Estimated by a model fitted to DFT

crystal, space group, system, method, migration barrier [eV]
rutile GeO2, P4_2/mnm, "diffusion of the C_{O}-V_{O} complex, charge state 0", surrogate r2SCAN, 2.84
polar orthorhombic HfO2, Pca2_1, "diffusion of the As_{O}-V_{O} complex, charge state +1", surrogate HSE06, 2.07